# Values estimated by a neural network for possibly hypothetical materials

| formula | space group | theory | estimated energy band gap [eV] |
|---|---|---|---|
| CaMgO2 | P3121 | ML-HSE | 5.04 |